Estimates for ideal, clean interfaces

HfMo2 (110) on top of barium molybdate (112) / ML-r2SCAN+rVV10 (remark: this method failed a lab check: work of separation) / work of separation 1.75 J/m²
ditungsten carbide (010) on top of NdZn (110) / ML-r2SCAN+rVV10 / work of separation 3.59 J/m²
titanium carbide (100) on top of titanium diantimonide (101) / ML-r2SCAN+rVV10 / work of separation 1.56 J/m²
film of CuZn (110) on yttrium oxyfluoride (0001) / ML-r2SCAN+rVV10 (remark: this method failed a lab check: a work of adhesion's change between two substrates) / work of separation 0.38 J/m²